## Al5Ti4N10 (C2/m), (001) surface
ML-r2SCAN results
r2SCAN-calculated adsorption energy E_ads for NH3: -1.23 eV

## a-Si0.9P0.1O2.05/monolayer MoS2 gate stack
ML-r2SCAN with hybrid band edges results
remark: a learned potential made the glass; this method failed a lab check
CBO (Si0.9P0.1O2.05 relative to MoS2): 3.15 eV

## Br2Cl19Fr3MoPu6 (P-1, No. 2)
ML-r2SCAN+U+rVV10 and HSE06 results
low-frequency dielectric constant: 8.1

## Li7TaO6 (R3), Ni on Li's site
ML-DD-RSH-CAM results
remark: further charges may be stable
trap level E_t − E_v (-/0): 7.08 eV

## Na2Ca6Ti4O15 (P2/c), interstitial Ti, in the growth that favours it most
ML-r2SCAN with HSE06 band edges results
remark: further charges may be stable
defect formation energy with E_F halfway between the VBM and CBM: -2.20 eV

## Br2ClNbO(100) surface (C2, No. 5), from the bulk band edges
ML-HSE06 results
ionization energy: 7.92 eV

## cubic LuMg (110)/tetragonal CuAlS2 (101)
ML-r2SCAN+rVV10 with HSE06 band edges results
remark: this method failed a lab check
Schottky barrier Φ_n: 1.18 eV

## F6NiPt (R-3, No. 148)
ML-r2SCAN results
remark: without LO-TO splitting
highest optical phonon frequency at Γ: 605 cm-1

## As2Se2S9 (Cc)
ML-HSE06 results
high-frequency dielectric constant: 5.96

## ordered Sr2.25Ca0.75MoN4 (P2_1, No. 4)
ML-r2SCAN results
average electron effective mass: 1.36 mₑ

## SrP4O11 (P6322), at 300 K
ML-r2SCAN results
lattice thermal conductivity κ_pure of isotopically pure material: 2.23 W m⁻¹ K⁻¹

## AlAs3Cd2P4Sn (P-4, No. 81)
ML-r2SCAN+rVV10 results
ΔH_f: -0.21 eV/atom